Surrogate-model predictions

Task: estimate the ML-r2SCAN+rVV10 result for C (100) (Fd-3m) on Al2O3 (100) (C2/m).
Answer: W_sep 1.23 J m-2

Q: What does ML-r2SCAN+rVV10 give for PbS (111) (Fm-3m) on NaBr (100) (Fm-3m)?
A: The W_sep is 0.22 J m-2.

Q: What does ML-r2SCAN+rVV10 give for V5Si3 (100) (I4/mcm) on PtO2 (010) (Pnnm) (remark: this method failed a lab check: work of separation)?
A: The W_sep is 4.94 J m-2.

Q: What does ML-r2SCAN+rVV10 give for Fm-3m Ir2P(111) on P4/mmm FePt(101)?
A: The W_sep is 3.2 J m-2.

Q: What does ML-r2SCAN+rVV10 give for ZrSi2 (001) (Cmcm) on Bi2Al4O9 (010) (Pbam) (remark: this method failed a lab check: work of separation)?
A: The W_sep is 1.14 J m-2.

Q: What does ML-r2SCAN+rVV10 give for YGa2 (10-11) (P6/mmm) on Ge4As2Te7 (0001) (R-3m) (remark: this method failed a lab check: work of separation)?
A: The W_sep is 0.79 J m-2.

Q: What does ML-r2SCAN+rVV10 give for TbTe (100) (Fm-3m) on ScPt (110) (Pm-3m)?
A: The W_sep is 1.32 J m-2.

Task: estimate the ML-r2SCAN+rVV10 result for TmNiSb (100) (F-43m) on Cu2O (110) (Pn-3m).
Answer: W_sep 2.36 J m-2

Q: What does ML-r2SCAN+rVV10 give for NaMgF3 (101) (Pnma) on CdP2 (100) (Pna21)?
A: The W_sep is 0.5 J m-2.

Task: estimate the ML-r2SCAN+rVV10 result for ScPt (110) (Pm-3m) on Mo2B (001) (I4/mcm).
Answer: W_sep 3.66 J m-2

Task: estimate the ML-r2SCAN+rVV10 result for P63/mmc Ti2AlN(0001) on Fm-3m Pb(100).
Answer: W_sep 2.58 J m-2

Task: estimate the ML-r2SCAN+rVV10 result for ScB2 (11-20) (P6/mmm) on NiSi (111) (Pnma).
Answer: W_sep 3.9 J m-2

Q: What does ML-r2SCAN+rVV10 give for TaS2 (0001) (P63/mmc) on LaPd3 (100) (Pm-3m)?
A: The W_sep is 2.09 J m-2.

Task: estimate the ML-r2SCAN+rVV10 result for P-6m2 LiPd(10-11) on Pm-3m YZn(110).
Answer: W_sep 2.49 J m-2

Task: estimate the ML-r2SCAN+rVV10 result for Ti2O3 (01-12) (R-3c) on ZrO2 (110) (Fm-3m) (remark: this method failed a lab check: work of separation).
Answer: W_sep 2.23 J m-2

Q: What does ML-r2SCAN+rVV10 give for R-3m Bi3Se4(0001) on Fddd TiSi2(010)?
A: The W_sep is 1.37 J m-2.